Q: What does ML-HSE06 give for a P interstitial in Be7P3ON9 (Pmc21, no. 26) (remark: further charges may be stable)?
A: The transition level ε(-/0) measured from the VBM is 3.90 eV.

Q: What does ML-r²SCAN with hybrid band edges give for the Lu0.8Al0.2O1.5/Si heterojunction (remark: a learned potential made the glass; this method failed a lab check)?
A: The ΔEc (Lu0.8Al0.2O1.5 minus Si) is 1.77 eV.

Q: What does ML-r²SCAN+rVV10 give for Cd8SnGe7As16 (P4/mmm)?
A: The shear modulus μ is 26.0 GPa.

Q: What does ML-r²SCAN+rVV10 with HSE06 band edges give for SmRh(100) on a Sr3SiO5(101) substrate (remark: this method failed a lab check; 4f levels left out)?
A: The n-type SBH is 2.14 eV.